Estimated by a model fitted to DFT

monoclinic HfO2, Ca at a site normally held by Hf adjacent to one Ag atom in place of a host Hf atom / ML-estimated HSE06 (remark: shallow levels aren't counted) / ε(-4/-5) referenced to the valence band edge 2.66 eV